Rough figures, taken from calculations and perturbed at random

## β-Ga2O3 (space group C2/m), Zr in place of one Ga atom next to an O atom at an interstitial site
approximate HSE06 results
fixed-charge binding energy (q = +1): 0.55 eV

## Hf0.5Zr0.5O2 in hafnia's polar orthorhombic form, with Hf and Zr in alternate (001) planes, single W atom replacing Hf adjacent to a vacancy left by a missing Zr atom
approximate HSE06 results
remark: a level of W_Hf–v_Zr may be missing
-3/-4 level, VBM-referenced: 3.91 eV

## baddeleyite (ZrO2), Cl on O's site next to a vacancy of Zr
approximate HSE06 results
remark: Cl_O–v_Zr(+1) can rearrange into a lower defect; the host may rearrange around Cl_O–v_Zr(+1); Cl_O–v_Zr can rearrange into a lower defect
position of the +1/-1 level above the VBM: 1.27 eV

## 3C-SiC, +1 state of the N_Si–V_Si complex, unpaired electrons: 2
approximate r2SCAN results
remark: In r2SCAN a form with the empty site further from the guest, or the host further rearranged, lies up to 0.4 eV below the lowest compact form; In r2SCAN the search met a form with two or more host atoms on other elements' sites, 6.0 eV under the path's top; The r2SCAN search in 128 sites also met a path whose top is at only about 4.5 eV
migration enthalpy (in all three dimensions): 5.69 eV

## silicon, Zn_Si-Li_i pair
approximate HSE06 results
complex binding energy with E_F at the valence band's top: 0.18 eV

## anatase TiO2 (space group I41/amd), Al_Ti-V_O complex
approximate HSE06 results
transition level below conduction band (+2/+1): 2.89 eV

## hexagonal GaN, nearest-neighbour pair of substitutional Ge on the Ga site and the O_N substitutional defect
approximate HSE06 results
binding energy (positive if they attract) (Fermi level at the valence band's top): -0.7 eV

## monoclinic HfO2 (space group P21/c), Al_Hf-H_i complex
approximate HSE06 results
binding energy at E_F = the conduction band's bottom: -0.01 eV

## α-Al2O3 (space group R-3c), complex of Zr at a site normally held by Al and substitutional C on the O site at nearest-neighbour separation
approximate HSE06 results
remark: C_O–Zr_Al(+5) may not be converged; the host may rearrange around C_O–Zr_Al(+5); C_O(+4) may not be converged
binding energy of the pair in charge state +5: -1.42 eV

## β-Si3N4 (space group P63/m), boron on the silicon site paired with oxygen replacing a nitrogen atom
approximate HSE06 results
remark: the host may rearrange around O_N(0)
binding energy with pair and constituents neutral: 5.07 eV

## bulk hexagonal BN, Mg atom occupying a B site beside Mg on the B site
approximate HSE06 results
remark: Mg_B–Mg_B can rearrange into a lower defect
binding energy of the neutral pair: 3.25 eV